Estimates from a network trained on simulations (not calculations)

AlGaN2(0001) covered by VNi3 | ML-r²SCAN with HSE06 band edges (remark: this method failed a lab check) | ΦBn: 1.6 eV
RhSi on Cd2SeTe(110) | ML-r²SCAN with HSE06 band edges (remark: this method failed a lab check) | ΦBn: -0.1 eV